# Learned estimates of DFT results for materials that may not exist (not first-principles results)

Calculations on NiPd₂Cu₂ in C2/m with ML-DFT (r2SCAN) yield a cohesive energy of 4.14 eV/atom.
Calculations on Cs2TlBiBr6 in P21/c with ML-r2SCAN+rVV10 yield a cohesive energy of 2.92 eV/atom.
Calculations on strontium selenide in P6₃/mmc with ML-DFT (r2SCAN) yield a cohesive energy of 4.40 eV/atom.
With ML-DFT (r2SCAN), we obtain for Hf₅Pd₄Cu in P4/mmm a cohesive energy of 5.73 eV/atom.
With ML-r2SCAN+rVV10, we obtain for Na₃La₂ScSe₆ in Pmn2₁ a cohesive energy of 4.64 eV/atom.
With ML-DFT (r2SCAN), we obtain for K₉Pr₂Gd₃In₆Te₃O₃₀ in C2/c a cohesive energy of 4.70 eV/atom.
Calculations on Cu₂GeTe₂S in P4/mmm with ML-DFT (r2SCAN) yield a cohesive energy of 3.25 eV/atom.
Calculations on La3Ti3AlCr3C4 in P-42m with ML-r2SCAN+rVV10 yield a cohesive energy of 5.62 eV/atom.
With ML-DFT (r2SCAN), we obtain for Ag₂Au₂Rh in Cmc2₁ a cohesive energy of 3.56 eV/atom.
Calculations on La₂BePt₂Zn₃ in Cm with ML-DFT (r2SCAN) yield a cohesive energy of 4.13 eV/atom.
Calculations on Ac4As2O4S5 in P1 with ML-DFT (r2SCAN) yield a cohesive energy of 5.52 eV/atom.
Calculations on RbCsAgH₃ in P2₁/m with ML-DFT (r2SCAN) yield a cohesive energy of 2.04 eV/atom.
With ML-DFT (r2SCAN), we obtain for Ta₃ScC₃ in Cmcm a cohesive energy of 7.84 eV/atom.
Calculations on Tl₃Ge₂VTe₆ in C2/c with ML-DFT (r2SCAN) yield a cohesive energy of 2.97 eV/atom.
With ML-DFT (r2SCAN), we obtain for LiSn₃Te₄ in I4/mmm a cohesive energy of 2.95 eV/atom.
Calculations on Ga₂Mg₁₆Rh in R3m with ML-DFT (r2SCAN) yield a cohesive energy of 2.08 eV/atom.